Machine-learning estimates, not calculations

ML-predicted r²SCAN+rVV10 gives LaMg3(100) grown on Hf3Al3C5(0001) a work of interfacial separation of 2 J/m2.